These calculated values have been blurred a little, so none is exact

Calculations on C substituting for O adjacent to a single F interstitial in baddeleyite-type HfO2 with approximate HSE06 (remark: C_O–F_i(+1) can rearrange into a lower defect; C_O–F_i can rearrange into a lower defect) yield an energy of the +1/0 transition above the valence band top of 3.39 eV.